Values estimated by a neural network for materials that may not exist (not calculations)

AlAs0.25Sb0.75/GaAs0.25Sb0.75 on GaAs(001) by ML-HSE06 + spin-orbit coupling (remark: this method failed a lab check) → hole barrier from the first layer into the second -0.45 eV
In₀.₁₂₅Al₀.₅₆₂₅Ga₀.₃₁₂₅P–AlAs heterointerface, (001) orientation, at the in-plane lattice constant of In₀.₂₅Ga₀.₇₅As by ML-HSE06 + spin-orbit coupling (remark: this method failed a lab check) → hole barrier from the first layer into the second -0.05 eV